# Neural-network predictions for real and hypothetical materials (not calculations)

With ML-r2SCAN, we obtain for the (10-11) Eu3Ni7Al2 surface (#166) an energy of adsorption of OOH (r²SCAN meta-GGA) of 1.74 eV.
Calculations on the (001) surface of Rh2Sn (I4/mmm) with an ML model of the study of adsorption in HSE06+D4 (starting from r2SCAN's structures) yield an O adsorption energy (HSE06+D4) of 1.18 eV.
Calculations on the (314) PtBe12 surface (#139) with ML-RPBE yield a DFT (RPBE) adsorption energy for N* of -1.49 eV.
With ML-r2SCAN, we obtain for the (111) Zr3MgMn4 surface (#123) an energy of adsorption of OOH (r²SCAN meta-GGA) of 1.58 eV.
With ML-RPBE, we obtain for the (116) Ca2Pt7InGe3 surface (#119) a CH3 adsorption energy (RPBE) of 0.69 eV.
With an ML model of the study of adsorption in HSE06 (starting from r2SCAN+rVV10's structures), we obtain for the (101) TiBeB surface (#129) a HSE06 adsorption energy of H of -1.25 eV.
Calculations on the (0001) Sr3ZnFe3Ni5 surface (#187) with ML-RPBE yield a DFT (RPBE) adsorption energy for S* of -2.51 eV.
Calculations on the (0001) surface of KTiS2 (P-3m1) with ML-RPBE yield an OH adsorption energy (RPBE) of -1.05 eV.
With ML-RPBE, we obtain for the (100) LaTlTeS surface (#14) a CH3 adsorption energy (RPBE) of 1.71 eV.
Calculations on the (110) surface of Ba2Ag5BiS6 (C2/m) with ML-RPBE yield a DFT (RPBE) adsorption energy for H* of 0.49 eV.
With ML-r2SCAN, we obtain for the (110) fcc Ga surface a meta-GGA (r2SCAN) adsorption energy for *N of 0.54 eV.
Calculations on the (010) surface of La2Pt8In (Amm2) with ML-r2SCAN yield a meta-GGA (r2SCAN) adsorption energy for *H of -0.91 eV.
Calculations on the (10-3) Zr3InRe2N2 surface (#11) with ML-RPBE yield a DFT (RPBE) adsorption energy for C* of 1.45 eV.
Calculations on the (211) SrCu2Zn3 surface (#130) with ML-r2SCAN yield a meta-GGA (r2SCAN) adsorption energy for *N of -0.13 eV.
With an ML model of the study of adsorption in HSE06+D4 (starting from r2SCAN+rVV10's structures), we obtain for the (010) surface of GaSCl (Pmn21) a CO adsorption energy (HSE06+D4) of -0.17 eV.
With ML-r2SCAN, we obtain for the (111) Ti3SrAl2C surface (#227) a meta-GGA (r2SCAN) adsorption energy for *Cl of -3.28 eV.
With ML-RPBE, we obtain for the (010) surface of V3S4 (Immm) an OH adsorption energy (RPBE) of -0.08 eV.
Calculations on the (10-11) NaCa3TaO6 surface (#167) with ML-r2SCAN yield a meta-GGA (r2SCAN) adsorption energy for *H of 0.30 eV.
With ML-RPBE, we obtain for the (100) Mg2ZrIr5Si2 surface (#127) a DFT (RPBE) adsorption energy for H* of -0.79 eV.
Calculations on the (110) MnPdPtGa surface (#119) with ML-r2SCAN yield a meta-GGA (r2SCAN) adsorption energy for *S of -1.42 eV.
With an ML model of the study of adsorption in HSE06 (starting from r2SCAN's structures), we obtain for the (201) CeCo2Cr surface (#51) a HSE06 adsorption energy of Cl of -2.43 eV.
With an ML model of the study of adsorption in HSE06+D4 (starting from r2SCAN's structures), we obtain for the (012) Ni4Ge3Si surface (#11) a CH3 adsorption energy (HSE06+D4) of -0.13 eV.
With an ML model of the study of adsorption in HSE06 (starting from r2SCAN's structures), we obtain for the (103) surface of Mg2Al17Ru8Pt (P4mm) an energy of adsorption of COOH from the Heyd–Scuseria–Ernzerhof (HSE06) functional of -1.95 eV.
With ML-RPBE, we obtain for the (01-15) Sc3TiFe8 surface (#160) a DFT (RPBE) adsorption energy for N* of -1.90 eV.